Estimated by a model fitted to DFT

zinc-blende GaAs (F-43m), La atom occupying a Ga site next to Zn in place of one Ga atom by estimated HSE06 → neutral binding energy 0.16 eV
m-HfO2, single P atom replacing O paired with Na at a site normally held by Hf at nearest-neighbour distance by ML-estimated HSE06 → defect-pair binding energy for Na_Hf(-3) + P_O(-1) → Na_Hf–P_O(-4) -0.54 eV
alpha-BeO, Ge on Be's site next to a vacancy of O by ML-estimated HSE06 → complex binding energy with E_F at mid-gap 3.18 eV
wurtzite GaN, interstitial Cu next to interstitial Ga by ML-HSE06 → binding energy for E_F pinned at mid-gap -0.04 eV
wurtzite AlN (P63mc), As substituting for N paired with the Sc_Al substitutional defect at nearest-neighbour distance by ML-predicted HSE06 → binding energy (positive if they attract) (As_N(0) + Sc_Al(0) → As_N–Sc_Al(0)) -0.05 eV
4H-SiC, Ta replacing a C atom next to interstitial O by ML-HSE06 → defect-pair binding energy for Ta_C(+1) + O_i(+1) → Ta_C–O_i(+2) 1 eV
fluorite CeO2, Ba on Ce's site next to Sc on Ce's site by surrogate HSE06 → reaction energy gain for Ba_Ce(-2) + Sc_Ce(-1) → Ba_Ce–Sc_Ce(-3) 0.16 eV
rutile SnO2, As_O-Li_Sn complex by ML-HSE06 → pair binding energy at total charge +5 6.59 eV
2H-WSe2 (P63/mmc), one F atom in place of a host Se atom paired with the P_Se substitutional defect at nearest-neighbour distance by estimated HSE06 → binding energy (Fermi level at mid-gap) 0.6 eV
diamond cubic Si (Fd-3m), interstitial H atom adjacent to P substituting for Si by ML-HSE06 → binding energy (positive if they attract) (P_Si(+1) + H_i(+1) → P_Si–H_i(+2)) -0.48 eV
zinc-blende CdTe (F-43m), Li on Cd's site next to Zr on Cd's site by surrogate HSE06 → binding energy with pair and constituents neutral 1.94 eV
monoclinic Ga2O3, substitutional F on the O sublattice next to substitutional Zr on the Ga sublattice by estimated HSE06 → binding energy, neutral complex from neutral partners -0.62 eV
Si2N2O (Cmc21), single Cu atom replacing Si paired with one As atom in place of a host O atom at nearest-neighbour distance by ML-predicted HSE06 → binding energy of the complex formed via As_O(+2) + Cu_Si(+1) → As_O–Cu_Si(+3) 5.06 eV
rutile GeO2, Ba_Ge substitution next to substitutional Be on the Ge sublattice by ML-estimated HSE06 → reaction energy gain for Ba_Ge(+1) + Be_Ge(0) → Ba_Ge–Be_Ge(+1) 2.66 eV
HfZrO4 (Pc), nearest-neighbor pair of a Co atom at an interstitial site and Mg on the Zr site, an ordered alloy by ML-predicted HSE06 → binding energy (positive if they attract) (Fermi level at mid-gap) 1.35 eV
bixbyite In2O3, silicon atom occupying an oxygen site beside magnesium replacing an indium atom by ML-predicted HSE06 → binding energy when E_F lies at the conduction band's bottom 0.47 eV
θ-Al2O3 (C2/m), first-neighbour pair formed by Ba on the Al sublattice and a single C atom replacing O by estimated HSE06 → binding energy (positive if they attract) (Ba_Al(-1) + C_O(+1) → Ba_Al–C_O(0)) 2.11 eV
CuAu-I ordered InGaAs2 (P-4m2), H atom at an interstitial site beside Y in place of one Ga atom, an ordered alloy by ML-HSE06 → binding energy (Fermi level at the valence band's top) 0.25 eV
rhombohedral LaAlO3 (R-3c), nearest-neighbour pair of an empty La lattice site and La occupying one Al site by ML-predicted HSE06 → pair binding energy at total charge -2 1.02 eV
hexagonal BN, nearest-neighbour pair of Li on the B sublattice and a single In atom replacing B by surrogate HSE06 → binding energy of the complex formed via In_B(+1) + Li_B(+1) → In_B–Li_B(+2) 1.62 eV
germanium, K interstitial defect complexed with a vanadium interstitial defect by ML-HSE06 → binding energy of the complex (energy cost of separating the pair) for K_i^+ + vanadium_i^0 + e⁻ ⇌ (K_i–vanadium_i)^0 0.41 eV
monoclinic ZrO2, complex of Ge at a site normally held by Zr and the Zr_i defect at nearest-neighbour separation by ML-estimated HSE06 → binding energy of the complex formed via Ge_Zr(-2) + Zr_i(+2) → Ge_Zr–Zr_i(0) 2.27 eV
hexagonal La2O3, substitutional Cu on the La sublattice paired with Mo on the La site by ML-predicted HSE06 → stabilization energy of the pair in Cu_La(-1) + Mo_La(+3) → Cu_La–Mo_La(+2) 0.95 eV
molybdenite (MoS2) (P63/mmc), Zr in place of one Mo atom beside Ta substituting for Mo by ML-estimated HSE06 → binding energy (positive if they attract) (Fermi level at the valence band's top) -0.16 eV
alpha-quartz SiO2 (P3221), single Mg atom replacing Si immediately neighbouring Be on the Si sublattice by ML-predicted HSE06 → binding energy (positive if they attract) (between neutral defects) 3 eV
zircon, ZrSiO4, first-neighbour pair formed by Cd substituting for Si and the O interstitial by ML-predicted HSE06 → pair binding energy at total charge -2 0.38 eV
tetragonal SrTiO3, complex of the Zn_Sr substitutional defect and one Ni atom in place of a host Sr atom at nearest-neighbour separation by ML-HSE06 → binding energy with the Fermi level at the host's own trapped hole's level 0.29 eV